ML-HSE predicts that trigonal Na₂PtC₂ (#164) has an optical dielectric constant of 7.8.